Estimates for ideal, clean interfaces

[surrogate r²SCAN+rVV10] film of Cmcm TlI(001) on Fm-3m CsF(100): ideal work of separation (W_sep) = 0.29 J m⁻²
[surrogate r²SCAN+rVV10] film of Cmcm ScGe(111) on I41/amd BaCu2O2(100) (remark: this method failed a lab check: work of separation): ideal work of separation (W_sep) = 1.33 J m⁻²
[surrogate r²SCAN+rVV10] Pt3Sn(111) bonded to OsB2(110) (remark: this method has passed no lab check, and failed one on pairs that react): separation work = 3.26 J m⁻²
[surrogate r²SCAN+rVV10] I4/mcm Ta2B(001) on F-43m CdS(110) (remark: this method failed a lab check: work of separation): ideal work of separation (W_sep) = 2.38 J m⁻²
[surrogate r²SCAN+rVV10] film of Fd-3m LiGa(111) on Pm-3m YPt3(111): ideal work of separation (W_sep) = 2.05 J m⁻²
[surrogate r²SCAN+rVV10] Pnma Cd2GeAs4(001) on Fm-3m Cs2SnCl6(100): ideal work of separation (W_sep) = 0.19 J m⁻²
[surrogate r²SCAN+rVV10] Y(0001) bonded to polar orthorhombic hafnia-structured HfO2(110) (remark: this method failed a lab check: a work of adhesion's change between two substrates): separation work = 2.28 J m⁻²
[surrogate r²SCAN+rVV10] Au(001) bonded to ZnO(11−20) (remark: this method failed a lab check: a work of adhesion's change between two substrates): separation work = 1.14 J m⁻²
[surrogate r²SCAN+rVV10] P4/nmm Ta2Se(001) on Fm-3m SrTe(100) (remark: this method failed a lab check: work of separation): ideal work of separation (W_sep) = 0.37 J m⁻²
[surrogate r²SCAN+rVV10] film of Fm-3m Pt(100) on R-3m Sb(0001): ideal work of separation (W_sep) = 2.56 J m⁻²
[surrogate r²SCAN+rVV10] film of Fm-3m TbN(100) on Fd-3m Ca2Ta2O7(100): ideal work of separation (W_sep) = 1.15 J m⁻²
[surrogate r²SCAN+rVV10] film of Pm-3m YAg(111) on P-3c1 Mg4Nb2O9(0001) (remark: this method failed a lab check: work of separation): ideal work of separation (W_sep) = 2.2 J m⁻²
[surrogate r²SCAN+rVV10] P63/mmc WB2(10-12) on P4/mbm RbAlF4(100) (remark: this method failed a lab check: work of separation): ideal work of separation (W_sep) = 0.65 J m⁻²
[surrogate r²SCAN+rVV10] Fm-3m LaS(100) on Fd-3m Ge(110) (remark: this method failed a lab check: work of separation): ideal work of separation (W_sep) = 1.76 J m⁻²
[surrogate r²SCAN+rVV10] R-3m PtCoO2(11-20) on Pnma Sb2Se3(100) (remark: this method failed a lab check: work of separation): ideal work of separation (W_sep) = 1.13 J m⁻²
[surrogate r²SCAN+rVV10] film of Fm-3m NbC(100) on I41/amd BaCu2O2(001) (remark: this method failed a lab check: work of separation): ideal work of separation (W_sep) = 1.26 J m⁻²
[surrogate r²SCAN+rVV10] film of P63/mmc Cr2AlC(10-10) on Pm-3m ThRh3(110): ideal work of separation (W_sep) = 3.25 J m⁻²
[surrogate r²SCAN+rVV10] film of P42/mnm Ti2N(210) on 6H SiC(0001)A (remark: this method failed a lab check: work of separation): ideal work of separation (W_sep) = 4.08 J m⁻²
[surrogate r²SCAN+rVV10] P6/mmm YGa2(0001) on Pm-3m PrCd(111): ideal work of separation (W_sep) = 2.23 J m⁻²
[surrogate r²SCAN+rVV10] film of Pm-3m PrMg(110) on R-3m KHoS2(0001) (remark: this method failed a lab check: work of separation): ideal work of separation (W_sep) = 0.12 J m⁻²
[surrogate r²SCAN+rVV10] film of Im-3m V(110) on Cmcm YGe(001): ideal work of separation (W_sep) = 2.81 J m⁻²
[surrogate r²SCAN+rVV10] P4/mmm FeNi(100) on Fm-3m CaO(100) (remark: this method failed a lab check: work of separation): ideal work of separation (W_sep) = 1.18 J m⁻²
[surrogate r²SCAN+rVV10] film of P6/mmm BaAg5(10-10) on Pnma PdSi(011): ideal work of separation (W_sep) = 2.09 J m⁻²
[surrogate r²SCAN+rVV10] film of Fd-3m Si(110) on Cmc21 Bi2SiO5(100): ideal work of separation (W_sep) = 2.17 J m⁻²